Ag15Li3SbBr17 (P31m), (0001) facet | ML-r²SCAN | specific surface energy 0.07 J/m²
PtBi3 (Im-3), (110) surface | ML-r²SCAN+rVV10 | specific surface energy 0.66 J/m²